Estimated by a model fitted to DFT

Formula & Theory & Remark & Work of separation W$_{sep}$ [J/m²] \\
\hline
P63/mmc Zr(0001) on Imma BaPbO3(001) & ML-predicted r2SCAN+rVV10 & this method failed a lab check: work of separation & 5.7 \\
AuZn(100) on ThCl$_4$(101) & ML-predicted r2SCAN+rVV10 & this method failed a lab check: work of separation & 0.31 \\
Re(10-11) on YPd$_3$(111) & ML-predicted r2SCAN+rVV10 & - & 4.09 \\
Ni$_3$S$_2$(21-31) on As(0001) & ML-predicted r2SCAN+rVV10 & - & 0.34 \\